Machine-learning estimates, not calculations

formula, theory, remark, interface separation energy [J/m²]
orthorhombic Cs2S3(010)/orthorhombic AgCuS(010), ML-predicted r²SCAN+rVV10, -, 0.34
tetragonal YB4(100)/cubic CdS(111)A, ML-predicted r²SCAN+rVV10, this method failed a lab check: work of separation, 1.93
hexagonal MgB2(10-11)/bcc Cs(110), ML-predicted r²SCAN+rVV10, -, 0.73
MAX-phase Ti2AlN(0001)/cubic Sc3InN(110), ML-predicted r²SCAN+rVV10, -, 2.31
B2 TbMg(110)/hexagonal NdGa2(0001), ML-predicted r²SCAN+rVV10, -, 2.04
fcc Pb(111)/trigonal NiTe2(0001), ML-predicted r²SCAN+rVV10, -, 0.76
I4/mmm WSi2(001) on F-43m YNiSb(110), ML-predicted r²SCAN+rVV10, this method failed a lab check: work of separation, 2.5
orthorhombic Ti3B4(001)/trigonal Sm2O2S(0001), ML-predicted r²SCAN+rVV10, this method failed a lab check: work of separation, 2.22